Calculated results with some random noise added

* β-Ga2O3 (C2/m), Al on Ga's site next to N on O's site: approximate HSE06 pairing energy (energy released on pairing) for (Al_Ga–N_O)[+1] from Al_Ga[0] + N_O[+1] 0.11 eV
* β-silicon nitride, Ge-Ti pair (Ge_Si–Ti_Si): approximate HSE06 (remark: Ge_Si–Ti_Si(-3) has rearranged away from the named sites; some electrons of Ge_Si–Ti_Si(-3) may be the host's own) pairing energy (energy released on pairing) for Fermi level at the conduction band minimum -0.98 eV
* wurtzite GaN (P63mc), C on Ga's site next to In on Ga's site: approximate HSE06 pairing energy (energy released on pairing) for (C_Ga–In_Ga)[+2] from C_Ga[+2] + In_Ga[0] 0.16 eV
* quartz (silica) (P3221, no. 154), C-F pair (C_O–F_O): approximate HSE06 (remark: C_O–F_O(0) has rearranged away from the named sites; C_O–F_O(-1) has rearranged away from the named sites) ε(-1/0) − Ev 4.79 eV
* SnO2 (tin dioxide) (P42/mnm, no. 136), vacancy-assisted diffusion of substitutional Mg on Sn sites, rutile, -6 charge state: approximate r2SCAN (remark: r2SCAN's barrier changed by -0.51 eV from the smaller supercell to the larger, so it may not be converged in the cell's size; The guest and the vacancy have formal charges of one sign, so they may repel, and be kept together only by the definition; In r2SCAN a form with the empty site further from the guest, or the host further rearranged, lies up to 1.0 eV below the lowest compact form; In r2SCAN, at the lowest form, a mostly filled level lies 0.35 eV above the host's conduction edge, so with that method's gap the defect may not hold this charge there) Em (3D) 1.93 eV
* rhombohedral perovskite lanthanum aluminate, N-vacancy pair (N_O–V_La): approximate HSE06 pairing energy (energy released on pairing) for (N_O–V_La)[+1] from N_O[+3] + V_La[-2] 4.11 eV
* m-zirconia, Hf-N pair (Hf_Zr–N_O): approximate HSE06 (remark: Hf_Zr–N_O(+5) may not be converged) ε(+4/+5) − Ev 1.39 eV
* theta-alumina (C2/m, no. 12), N-N pair (N_O–N_O): approximate HSE06 pairing energy (energy released on pairing) for Fermi level in the middle of the gap 0.86 eV
* diamond cubic silicon, P-Si pair (P_Si–Si_i): approximate HSE06 (remark: P_Si–Si_i(0) has rearranged away from the named sites) pairing energy (energy released on pairing) for (P_Si–Si_i)[0] from P_Si[+1] + Si_i[-1] 1.65 eV
* bixbyite In2O3 (Ia-3), Mg on In's site next to interstitial F: approximate HSE06 (remark: Mg_In–F_i can rearrange into a lower defect) ε(-2/-1) − Ev 1.44 eV
* Y3Al5O12 (Ia-3d), B migration by the interstitial mechanism, garnet, charge +3: approximate r2SCAN Em (3D) 1.37 eV
* anatase titanium dioxide, Mg-N pair (Mg_Ti–N_O): approximate HSE06 (remark: Mg_Ti–N_O(+5) has rearranged away from the named sites; Mg_Ti–N_O(+5) may not be converged) pairing energy (energy released on pairing) for Fermi level in the middle of the gap 1.86 eV
* ordered Hf0.5Zr0.5O2 (Pc, no. 7), F_i migration, ordered ferroelectric, -1 charge state: approximate r2SCAN [0 0 1] migration barrier 0.95 eV
* InGaZnO4 (P2/m), F on O's site next to W on In's site, an ordered alloy: approximate HSE06 ε(+2/+3) − Ev 2.07 eV
* cubic yttrium oxide (Ia-3, no. 206), vacancy-H pair (V_O–H_i): approximate HSE06 pairing energy (energy released on pairing) for (V_O–H_i)[+3] from V_O[+2] + H_i[+1] -0.31 eV
* w-aluminum nitride, Hf-Li pair (Hf_Al–Li_Al): approximate HSE06 (remark: at or just beyond a band edge in HSE06) ε(-2/-1) − Ev 5.16 eV
* cubic cadmium telluride, Ag-H pair (Ag_Cd–H_i): approximate HSE06 pairing energy (energy released on pairing) for (Ag_Cd–H_i)[0] from Ag_Cd[-1] + H_i[+1] 0.73 eV
* BAs (boron arsenide) (F-43m, no. 216), Si_i migration, zinc-blende, neutral: approximate HSE06 Em (3D) 2.23 eV
* baddeleyite-type hafnium oxide, S-W pair (S_O–W_Hf): approximate HSE06 (remark: a level of S_O–W_Hf may be missing) ε(0/+1) − Ev 3.29 eV
* WSe2 (P63/mmc), Mo migration by the interstitial mechanism, bulk 2H, charge +1, unpaired electrons: 5: approximate r2SCAN migration energy in the (0 0 1) plane 0.19 eV
* GaP (F-43m), Ti migration by the vacancy mechanism, zinc-blende, on Ga's site, paired with a vacancy of Ga, charge -2: approximate r2SCAN Em (3D) 1.72 eV
* 4H-silicon carbide, B-S pair (B_Si–S_C): approximate HSE06 pairing energy (energy released on pairing) for Fermi level at the conduction band minimum 1.16 eV
* GaSb (gallium antimonide) (F-43m, no. 216), Ca_i migration, zinc-blende, +2 charge state: approximate r2SCAN Em (3D) 1.74 eV
* A-lanthanum oxide, Hf-Y pair (Hf_La–Y_La): approximate HSE06 ε(0/+1) − Ev 5.5 eV